Machine-learning estimates, not calculations

{"compound": "cubic Rb2S(111) on top of cubic GaP(110)", "method": "estimated r2SCAN+rVV10", "work of separation W_sep [J/m²]": 0.29}
{"compound": "A15 W(100) on top of pyrochlore Bi2Ru2O7(100)", "method": "estimated r2SCAN+rVV10", "work of separation W_sep [J/m²]": 5.11}
{"compound": "hexagonal FeSn(10-10) on top of t-HfO2(100)", "method": "estimated r2SCAN+rVV10", "remark": "this method failed a lab check: work of separation", "work of separation W_sep [J/m²]": 0.77}
{"compound": "P63/mmc Os(0001) on I4/mcm Zr2Ni(101)", "method": "estimated r2SCAN+rVV10", "work of separation W_sep [J/m²]": 4.7}
{"compound": "I4/mmm Y2BiO2(001) on Pnma GeSe(100)", "method": "estimated r2SCAN+rVV10", "remark": "this method failed a lab check: work of separation", "work of separation W_sep [J/m²]": 1.78}
{"compound": "cubic ZrRh3(110) on top of cubic Pd3Sn(110)", "method": "estimated r2SCAN+rVV10", "work of separation W_sep [J/m²]": 4.73}
{"compound": "hexagonal Be(10-11) on top of CsCl-type TiRe(100)", "method": "estimated r2SCAN+rVV10", "work of separation W_sep [J/m²]": 4.99}
{"compound": "hexagonal Ho(10-11) on top of orthorhombic Ba2ZnAs2(010)", "method": "estimated r2SCAN+rVV10", "remark": "this method failed a lab check: work of separation", "work of separation W_sep [J/m²]": 1.14}